Estimated by a model fitted to DFT

cubic zinc sulfide (100) covered by tetragonal niobium arsenide (001) by ML-r2SCAN+rVV10 (remark: this method failed a lab check: work of separation) => W_sep 2.4 J/m²
fcc aluminum (111) covered by CsCl-type LiTl (100) by ML-r2SCAN+rVV10 => W_sep 1.3 J/m²
Pm-3m HoRh(100) on Pmmn Cu3Sn(001) by ML-r2SCAN+rVV10 => W_sep 3.2 J/m²
C2/m TaSb2(10-1) on Fm-3m K2Se(111) by ML-r2SCAN+rVV10 (remark: this method failed a lab check: work of separation) => W_sep 0.4 J/m²
F-43m BP(110) on Pnma YScO3(100) by ML-r2SCAN+rVV10 => W_sep 1.5 J/m²
cubic magnesium selenide (100) covered by fluorite-type PtIn2 (110) by ML-r2SCAN+rVV10 (remark: this method failed a lab check: work of separation) => W_sep 0.6 J/m²
bcc tantalum (110) covered by hexagonal niobium nitride (10-10) by ML-r2SCAN+rVV10 => W_sep 4.4 J/m²
FeB-type zirconium monogermanide (001) covered by orthorhombic Zr2Se (110) by ML-r2SCAN+rVV10 => W_sep 2.5 J/m²
monoclinic tantalum ditelluride (20-1) covered by rhombohedral Zr3O (0001) by ML-r2SCAN+rVV10 => W_sep 1.9 J/m²
fcc lead (100) covered by hexagonal niobium gallium carbide (0001) by ML-r2SCAN+rVV10 => W_sep 2.5 J/m²
Pnma Cr3C(010) on I4/mmm TaNi2(001) by ML-r2SCAN+rVV10 => W_sep 5.3 J/m²
Pnma FeB(210) on Pbca PdSe2(001) by ML-r2SCAN+rVV10 (remark: this method failed a lab check: work of separation) => W_sep 1.2 J/m²
cubic ruthenium monosilicide (100) covered by trigonal discandium carbide (01-11) by ML-r2SCAN+rVV10 (remark: this method failed a lab check: work of separation) => W_sep 3.5 J/m²
Pm-3m PrMg(110) on Fm-3m LaMg3(110) by ML-r2SCAN+rVV10 => W_sep 1.8 J/m²
F-43m SiGe(110) on Pnma Sr2Sn(100) by ML-r2SCAN+rVV10 => W_sep 1.5 J/m²
monoclinic yttrium niobate (010) covered by orthorhombic scandium monogermanide (001) by ML-r2SCAN+rVV10 (remark: this method failed a lab check: work of separation) => W_sep 1.3 J/m²